Estimates, from a fitted model

Columns: ML-estimated volume per atom [Å^3]; ML-estimated melting point [K]; ML-estimated incompressibility [gigapascals]; ML-estimated thermal conductivity [W/(m K)]; ML-estimated Debye temperature [K]
Hg4Ag6S9, 22.0 860 42 0.405 152
NaLiH6C2Se2O4 (P2_1/c, monoclinic), 12.17 510 16 1.10 269
CaMg2I2N4, 20.8 1000 35 2.56 254
GaCdCa2O5, 13.45 1800 120 3.55 416
AgLi2Cl3, 19.23 710 35 0.93 255
ScAsSe2O8, 13.95 1000 43 2.18 340
K2FeH2SCl5, 22.7 550 17 0.97 209
NdCoS3O3, 17.24 1100 60 2.86 322